Formula  Symmetry  Case  Theory  Remark  Result
cubic GeMg$_{2}$  Fm-3m, no. 225  Cu interstitial defect (Cu$_\text{i}$)  ML-hybrid DFT (HSE06)  further charges may be stable  transition level above valence band (+1/0) 0.47 eV
Y3Zn5  C2/m  -  ML-DFT (r2SCAN)  -  plasma frequency 3.12 eV
cobalt-tungsten-zirconium metallic glass (72 at.% Co, 18 at.% W and 10 at.% Zr)  -  -  ML-DFT (r2SCAN)  a learned potential made the glass; the modulus is about 15% above a fully relaxed glass's  Young's modulus 161 GPa
Hf  P63/mmc  dilute Mg solute  ML-DFT (r2SCAN)  -  heat of solution from its element 0.38 eV
BaSrCuNiO4  P21/m  -  ML-r2SCAN+U  -  energy of formation -1.99 eV per atom
MnIn4  P4/mmm  -  ML-DFT (r2SCAN)  -  plasma frequency 4.96 eV
Ca4Zn2GeS8  P-31m  -  ML-DFT (r2SCAN)  -  electronic permittivity by r2SCAN 5.58
Sn-terminated CaSnO$_{3}$(010)–Cu(111) interface  -  -  ML-r2SCAN+rVV10 with HSE06 band edges  -  electron barrier 1.44 eV
rock-salt InTe(100)/cubic ZnS(100) interface, lattice match 2  -  -  ML-r2SCAN+rVV10 with HSE06 band edges  this method failed a lab check  electron barrier 1.86 eV
monoclinic Ba$_{2}$CrCu$_{2}$S$_{5}$  C2/m, no. 12  temp. 300 K  ML-DFT (r2SCAN)  -  isotopically pure lattice thermal conductivity 1.66 W/(m K)
orthorhombic Be$_{2}$GaLiSe$_{4}$  Pmn2$_{1}$, no. 31  -  ML-r2SCAN and r2SCAN+rVV10  -  electronic permittivity 5.60
tungsten-magnesium-boron metallic glass (53 at.% W, 15 at.% Mg and 32 at.% B)  -  -  ML-DFT (r2SCAN)  a learned potential made the glass  formation energy 0.17 eV/atom
Ca4GdSe5  I4/mmm, no. 139  -  ML-DFT (r2SCAN)  -  bulk modulus 57 GPa
orthorhombic CoNiPt$_{2}$  Pmmm, no. 47  -  ML-DFT (r2SCAN)  -  energy of formation -0.11 eV per atom
trigonal Ba$_{2}$K$_{4}$SeTe$_{3}$  P-3m1, no. 164  -  ML-r2SCAN+rVV10  -  energy of formation -1.63 eV per atom
LaMg4In5  P4/mmm  -  ML-DFT (r2SCAN)  -  plasma frequency 5.70 eV